Neural-network predictions for real and hypothetical materials (not simulated directly)

| formula | space group | case | functional | remark | result |
|---|---|---|---|---|---|
| ML α-In2Se3 (octahedral In down) on a VSe2 electrode | - | - | ML-r2SCAN+rVV10 | - | unrelaxed W_sep 0.25 J/m2 |
| I4/mmm Bi2O2Te(103) on P-6m2 InSe(0001) | - | - | ML-r2SCAN+rVV10 with HSE06 band edges | - | valence-band offset (film minus the substrate) 0.98 eV |
| a-(Al2O3)0.444(SiO2)0.387(Y2O3)0.169 | - | - | ML-r2SCAN with HSE06's shift | a learned potential made the glass; this method failed a lab check | estimated Tauc gap energy ET 6.15 eV |
| ML MoTe2 on a CoSi2(111) electrode | - | - | ML-r2SCAN+rVV10 | - | unrelaxed W_sep 0.42 J/m2 |
| ordered Ba0.5Ca0.5CrO4 | P-3m1 | pair of Cr_Ca and Ca_Cr antisite defects, charge: 0 | ML-r2SCAN meta-GGA | - | defect formation energy E_form of a closely spaced antisite pair 4.78 eV |
| In(101)/LaPO4(010) interface | - | - | ML-r2SCAN+rVV10 | this method failed a lab check | work of separation (WoS) 0.38 J/m2 |
| Ca6Bi2S9 | P-31m | - | ML-HSE06 hybrid DFT | - | estimated bandgap 2.45 eV |
| a-Ti41Al36Se23 (at.%) | - | - | ML-r2SCAN meta-GGA | a learned potential made the glass | low-frequency dielectric constant 15.8 |
| Pd3Sn(100) (Pm-3m)/NaH(100) (Fm-3m) interface | - | - | ML-r2SCAN+rVV10 | this method failed a lab check | work of interfacial separation 1.28 J/m2 |
| GeC | P63 | - | ML-r2SCAN, averaged at 300 K, over all directions | - | average hole effective mass 0.84 m_0 |
| InZrTaN4 | C2/m | - | ML-r2SCAN meta-GGA | - | estimated bandgap 1.04 eV |
| Ac2Ag6Te3O14 | Imm2 | - | ML-r2SCAN meta-GGA | - | compression modulus 94 GPa |